To the reader: each result here is what a machine-learned model estimates the named functional would give, not a calculation or measurement. Some random noise has been added.

For Be occupying one Si site where ZrGe meets Si (111) (remark: an idealized interface), the interface segregation energy (lowest-energy interface site minus semiconductor bulk site) at the ML-estimated DFT (r2SCAN) level of theory is -2.8 eV.
For the segregation energy (final minus initial energy as the dopant leaves the semiconductor interior for the best interface site) for a substitutional In atom at the junction of Ni2B and Ge (111) (remark: an idealized interface), the ML-estimated DFT (r2SCAN) value is -0.2 eV.
Question: For the Pd_i defect placed at the Re-on-Si (111) interface (remark: an idealized interface), what is the segregation energy in ML-estimated DFT (r2SCAN)? Answer: -2.1 eV.
For an interface between Hf and Ge (100) containing an interstitial Nb atom (remark: an idealized interface), the dopant segregation energy (best interface site relative to the semiconductor interior, negative if the interface is preferred) at the ML-estimated DFT (r2SCAN) level of theory is -3.69 eV.
The short answer is that the ML-estimated DFT (r2SCAN) bulk-to-interface transfer energy (dopant energy at the best interface site minus that in the semiconductor) for the P_Si substitutional defect at the interface of SiGe (100) with an overlayer of Os (hcp) (remark: an idealized interface) is -1.4 eV.
The dopant segregation energy that ML-estimated DFT (r2SCAN) assigns to a-SiO1.22N0.52 on Si (100) with a substitutional B atom at the interface (remark: an idealized interface; a learned potential made the glass) is -0.11 eV.
Using ML-estimated DFT (r2SCAN), we find that the segregation energy (negative when the best interface site is more stable than a site inside the semiconductor) for the a-Al0.6Hf0.4O1.7/SiGe (100) heterointerface hosting Mg occupying one Si site (remark: an idealized interface; a learned potential made the glass) is -0.9 eV.
With ML-estimated DFT (r2SCAN), the best-site segregation energy (interface minus semiconductor interior) for an interface between Mo and Ge (100) containing Cr at an interstitial site (remark: an idealized interface) is about -1.6 eV.
